Machine-learning estimates (not calculations)

ML-RPBE gives a (011)-oriented surface of KPd8Se4Br8 [Cm, no. 8] a ΔE_S (RPBE) of 0.4 eV.
ML-HSE06+SOC gives the interface of InAlN (12.5% In) with AlGaN (75% Al), coherently strained to (0001)-oriented Al0.75Ga0.25N (remark: this method failed a lab check) a CBO (Al0.75Ga0.25N relative to In0.125Al0.875N) of 0.4 eV.
ML-HSE predicts that a (001)-oriented surface of Ba3In2O8 [C2/m, no. 12] (from the bulk band edges) has a valence band maximum below the vacuum level of 4.3 eV.
ML-r²SCAN predicts that Ba3CaZr4Al27Cr2 [P4/mmm, no. 123] has an ωp of 2.9 eV.
ML-r²SCAN predicts that a (010)-oriented surface of Aurivillius-phase Bi2W2O9 [Pbcn, no. 60] has a valence band maximum below the vacuum level of 7.4 eV.
ML-r²SCAN gives a (310)-oriented surface of CaFe4As12 [Im-3, no. 204] a specific surface energy of 1.0 J/m^2.
ML-r²SCAN predicts that SrTaNb2NO7 [P-1, no. 2] (T/K = 300) has an isotopically pure κph of 3.2 W/m·K.
ML-r²SCAN+rVV10 gives glassy silicon yttrium magnesium oxynitride (Si0.78Y0.17Mg0.05O0.932N0.622) (remark: a learned potential made the glass) a Young's modulus E of 132 GPa.